Surrogate-model predictions

crystal	method	remark	result
rock salt-type TaN(110) with a CuPd(110) overlayer	ML-r2SCAN+rVV10	this method has passed no lab check, and failed one on pairs that react	ideal work of separation (W_sep) 3.8 J/m^2
film of NbIr(101) on LaCu₂(0001)	ML-r2SCAN+rVV10	-	separation work 3.28 J/m^2
film of Ti₂GaN(0001) on Cr₂O₃(01-12)	ML-r2SCAN+rVV10	this method failed a lab check: work of separation	separation work 4.5 J/m^2
film of Co₂FeSi(111) on K₂MgH₄(001)	ML-r2SCAN+rVV10	this method failed a lab check: work of separation	separation work 0.84 J/m^2
Im-3m Li(110) on Cmcm CsCuO(010)	ML-r2SCAN+rVV10	this method failed a lab check: work of separation	separation work 0.63 J/m^2
film of ε-GaSe(0001) on AlGaN₂(110) [wurtzite (10-10)]	ML-r2SCAN+rVV10	-	separation work 0.37 J/m^2
film of Cu₂ZnGeSe₄(101) on ZnGeP₂(101)	ML-r2SCAN+rVV10	-	separation work 0.94 J/m^2
film of LiZn(100) on CdSiAs₂(110)	ML-r2SCAN+rVV10	this method failed a lab check: work of separation	separation work 1.28 J/m^2
film of Pt₂Ge₃(100) on CdSnAs₂(101)	ML-r2SCAN+rVV10	this method failed a lab check: work of separation	separation work 1.74 J/m^2
Ni₂B(112) with an AgMg(110) overlayer	ML-r2SCAN+rVV10	this method has passed no lab check, and failed one on pairs that react	ideal work of separation (W_sep) 2.97 J/m^2
film of MgMoN₂(0001) on monoclinic HfZrO₄(102) [ferroelectric hafnia (210)]	ML-r2SCAN+rVV10	-	separation work 2.01 J/m^2
film of Sb(0001) on Pt(110)	ML-r2SCAN+rVV10	-	separation work 2.61 J/m^2
film of Y₃Ge₄(001) on SrRuO₃(100)	ML-r2SCAN+rVV10	-	separation work 2.55 J/m^2
film of α-W(100) on Ru₂B₃(10-10)	ML-r2SCAN+rVV10	-	separation work 5.76 J/m^2
film of Sr₂TiO₄(110) on RbDyO₂(10-11)	ML-r2SCAN+rVV10	-	separation work 0.74 J/m^2
film of Bi₂Ru₂O₇(111) on PtS₂(0001)	ML-r2SCAN+rVV10	this method failed a lab check: work of separation	separation work 0.99 J/m^2
film of TbHg(100) on BiOCl(001)	ML-r2SCAN+rVV10	this method failed a lab check: work of separation	separation work 1.94 J/m^2
film of CaAgAs(0001) on La₂O₂S(0001)	ML-r2SCAN+rVV10	-	separation work 0.72 J/m^2
film of InBi(001) on Ti₃SiC₂(0001)	ML-r2SCAN+rVV10	-	separation work 2.68 J/m^2
film of Nb₃Si₂(100) on ZnSe(110)	ML-r2SCAN+rVV10	this method failed a lab check: work of separation	separation work 1.9 J/m^2
film of NbGa₃(001) on triclinic HfZrO₄(001) [baddeleyite (001)]	ML-r2SCAN+rVV10	this method failed a lab check: work of separation	separation work 1.88 J/m^2
P63/mmc Cr2AlC(0001) on P63/mmc InSe(0001)	ML-r2SCAN+rVV10	this method failed a lab check: work of separation	separation work 1.31 J/m^2
film of PrMg(110) on SiGe(110)	ML-r2SCAN+rVV10	this method failed a lab check: work of separation	separation work 2.65 J/m^2
film of ZrN(100) on YPtSb(110)	ML-r2SCAN+rVV10	this method failed a lab check: work of separation	separation work 1.77 J/m^2